Sr₄Te₃Se (space group P2/c) by ML-r²SCAN+rVV10 and r²SCAN -> hole Frohlich coupling 1.74
Na2Mg2Cd3In2Se9 (space group P63/mmc) by ML-r²SCAN -> hole Frohlich coupling 2.20
Hg2CaO2(SeO4) (space group P-1) by ML-r²SCAN -> hole Frohlich coupling 6.0
Ca₂TeO₃ (space group Cmcm) by ML-r²SCAN -> hole Frohlich coupling 2.61
MgZn₃S₄ (space group P-43m) by ML-r²SCAN -> hole Frohlich coupling 1.33
RhAsSe (space group P213) by ML-r²SCAN -> hole Frohlich coupling 0.121
CsAgO₂ (space group P2₁/m) by ML-r²SCAN -> hole Frohlich coupling 5.4
SrP₂TeO₈ (space group P2₁/c) by ML-r²SCAN -> hole Frohlich coupling 8.9